# Estimates from a network trained on simulations for materials that may not exist

Pr4AsTeSe2 (space group P2/m) by ML-r²SCAN+rVV10 => interband imaginary permittivity ε″ at 5 eV 8.2
NpZn3Sb6Pb2 (space group P-3m1) by ML-r2SCAN => interband imaginary permittivity ε″ at 5 eV 7.0
ScPd2Au (space group R-3m) by ML-r2SCAN => interband imaginary permittivity ε″ at 5 eV 7.8
Sc3OsCu (space group Pmmn) by ML-r2SCAN => interband imaginary permittivity ε″ at 5 eV 9
Ba2PdCu3Al4 (space group P-4m2) by ML-r2SCAN => interband imaginary permittivity ε″ at 5 eV 5.1
RuZnGa4 (space group I4/mcm) by ML-r2SCAN => interband imaginary permittivity ε″ at 5 eV 10
V3TaC2N2 (space group R-3m) by ML-r2SCAN => interband imaginary permittivity ε″ at 5 eV 11
Ti4MnN5 (space group C2/m) by ML-r2SCAN => interband imaginary permittivity ε″ at 5 eV 7.8
MgMn8SeS3 (space group I4/m) by ML-r2SCAN => interband imaginary permittivity ε″ at 5 eV 6.0
Sc16Al24As12Se5 (space group P1) by ML-r²SCAN+rVV10 => interband imaginary permittivity ε″ at 5 eV 10
Ca24Sc3TaCu15Pt5 (space group Immm) by ML-r2SCAN => interband imaginary permittivity ε″ at 5 eV 4.0
Ti6Bi2N (space group P-3m1) by ML-r2SCAN => interband imaginary permittivity ε″ at 5 eV 10
ZrLiAuGa (space group R3m) by ML-r2SCAN => interband imaginary permittivity ε″ at 5 eV 10
IrAs2 (space group Pnnm) by ML-r2SCAN => interband imaginary permittivity ε″ at 5 eV 15
Sr6TiCoAg3Pd3 (space group P2_1/m) by ML-r2SCAN => interband imaginary permittivity ε″ at 5 eV 3.2
Ag2Pt9Sn (space group P4/mmm) by ML-r2SCAN => interband imaginary permittivity ε″ at 5 eV 5.5